Calculated results with some random noise added

polar orthorhombic HfO2, H_i interstitial next to an O interstitial by approximate HSE06 -> (-1/-3) level measured from the valence band maximum 4.2 eV